Estimates, from a fitted model

# ML-estimated Youngs modulus [gigapascals]; ML-estimated bulk modulus [GPa]; ML-estimated melting point [K]; ML-estimated mean atomic volume [Å³ per atom]
CaCo3Cr3 129, 110, 1407, 14.31
Zn0.75Fe0.25 139, 100, 1091, 13.52
Er2Lu2O21Ti6Yb2 259, 200, 2246, 11.55
Ho2LaO7Sb 212, 160, 2283, 13.65
Cr0.3Mo0.7O3 55, 38, 776, 14.16
Zr0.31Ta0.69C 496, 300, 3752, 11.43
Ta4GaC3 341, 260, 2720, 12.55
Li4Zn3As3ClO12 75, 66, 1290, 13.21
Fe0.74Ni0.26 157, 130, 1579, 12.05
Nb1.7Cr1.3 (Fd-3m) 185, 210, 2046, 15.53
MnGa4CoO8 188, 190, 1871, 10.81
Cs3F6Ho 30.6, 28, 1166, 23.6
Ge2Os 242, 190, 1553, 15.52
NiVZn 174, 160, 1330, 12.82
C20O4Se4Ti12 169, 110, 1920, 11.88
Y2.7Hf0.3Ir (Pnma, no. 62) 62, 71, 1511, 26.0
Hf0.61Ti0.39B2 (P6/mmm, no. 191) 560, 250, 3480, 9.32
Cu5N 123, 130, 1170, 12.35
Tm0.96Te0.97S0.03 65, 66, 2049, 27.8
SiSrZn 92, 54, 1374, 24.2
CaIr1.75Hg0.25 156, 150, 1796, 18.46
Ti0.99Zr0.01Si2 270, 150, 1759, 14.08
GeW3 374, 290, 2570, 15.20
Mn2.25Nb0.75 209, 140, 1678, 13.48
BaSe8Si2Sr2Zn (P-3m1, no. 164) 51, 39, 1343, 27.2
Dy3P0.3Ta0.7O7 201, 150, 2317, 13.14
Mn2O4P4Sn 98, 58, 1196, 16.15
NbO7Yb3 (Fm-3m, no. 225) 199, 160, 2404, 12.62
Ba0.4Fe2.6Se4 49.3, 37, 1181, 21.0
Co6W7 327, 300, 1993, 13.21
Ag2CdSe4Si 41.0, 52, 1115, 25.0
Fe2Si4Mo (Immm) 323, 190, 1741, 12.52